Machine-learning estimates for known or invented materials (not first-principles results):

We ran ML-HSE06 on Y3Cu4 (Immm) and found that its estimated energy band gap is 0.00 eV.

When a neutral O vacancy in erbium gallium oxide ErGaO3 (C2/m) (O-rich) is calculated with ML-r²SCAN+rVV10, the formation energy is 4.85 eV.